# Estimates from a network trained on simulations for possibly hypothetical materials

ML-r²SCAN run on melt-quenched amorphous Ge₉₆Zn₄ (remark: a learned potential made the glass) finished: static dielectric constant = 22.6
ML-r2SCAN+rVV10 run on monolayer WSi2N4 on Re(0001) finished: unrelaxed work of separation = 0.48 J/m²
ML-r²SCAN run on VPb gate on ZrO₂ (remark: a learned potential made the glass) finished: unrelaxed work of separation = 0.57 J/m²
ML-r²SCAN run on MgCu2 on InAs(001) finished: interface energy = 0.45 J/m²
ML-r²SCAN run on Li₃Cu₂Al₅S₁₀ (I4̄2d, no. 122) finished: electronic permittivity by r2SCAN = 4.73
ML-r2SCAN+rVV10 run on Mn₃Sb₂ (Ia3̄, no. 206), (111) surface plane finished: ionization potential = 4.65 eV
ML-r²SCAN run on Cu₂HgSnTe₂Se₂ (C2, no. 5), (010) surface plane finished: surface energy = 0.35 J/m2
ML-r²SCAN run on Fe₃Si/ZnS(110) stack finished: interface energy = 2.09 J/m²